In0.125Ga0.875As0.4375P0.5625/GaP heterojunction, pseudomorphic on GaAs(001)
functional: ML-HSE06 + SOC
remark: this method failed a lab check
conduction band offset of GaP with respect to In0.125Ga0.875As0.4375P0.5625: -0.16 eV

V6Ge4Mo2N3 in P21/m
functional: ML-r²SCAN, from the Fermi surface
⟨ħω_p⟩: 2.43 eV

Mg3Al2N4 in C2/c
functional: ML-r2SCAN
static relative permittivity: 15.0

In2O3(110) (bixbyite type) with a Rh(001) overlayer
functional: ML-r²SCAN+rVV10 with HSE06 band edges
φ_Bn: 0.00 eV